Estimated by a model fitted to DFT

At the ML-predicted r2SCAN+rVV10 level, orthorhombic molybdenum diphosphide (010) deposited on rhombohedral germanium telluride (11-20) (remark: this method failed a lab check: work of separation) shows a separation work of 0.7 J/m2.
According to ML-predicted r2SCAN+rVV10, orthorhombic calcium zirconate (010) deposited on cubic rubidium hydride (110) has a separation work of 1.3 J/m2.
According to ML-predicted r2SCAN+rVV10, I4/mmm ZrAl3(101) on R-3m Ba3Nb2O8(01-12) (remark: this method failed a lab check: work of separation) has a separation work of 1 J/m2.
At the ML-predicted r2SCAN+rVV10 level, bcc molybdenum (111) deposited on hexagonal titanium (0001) shows a separation work of 5.3 J/m2.
According to ML-predicted r2SCAN+rVV10, Cmcm NiB(010) on Pbcn Rh2S3(010) (remark: this method failed a lab check: work of separation) has a separation work of 1.7 J/m2.
At the ML-predicted r2SCAN+rVV10 level, α-Al (100) deposited on cubic LuRh2 (110) shows a separation work of 4.2 J/m2.
According to ML-predicted r2SCAN+rVV10, orthorhombic Pt2Ge3 (100) deposited on β-W (110) has a separation work of 4.4 J/m2.
According to ML-predicted r2SCAN+rVV10, I4/mcm Ta2Si(101) on Pmmn Cu3Ge(001) has a separation work of 3.5 J/m2.
At the ML-predicted r2SCAN+rVV10 level, tetragonal Ta2Se (001) deposited on orthorhombic ruthenium diboride (001) shows a separation work of 1.5 J/m2.
According to ML-predicted r2SCAN+rVV10, orthorhombic Ru5Si3 (010) deposited on orthorhombic Sr2PdO3 (001) (remark: this method failed a lab check: work of separation) has a separation work of 1.8 J/m2.
According to ML-predicted r2SCAN+rVV10, A15 Nb3Au (110) deposited on CrB-type tantalum monoboride (001) has a separation work of 5 J/m2.
At the ML-predicted r2SCAN+rVV10 level, P-3m1 PdTe2(0001) on Fm-3m Pt(111) shows a separation work of 2.3 J/m2.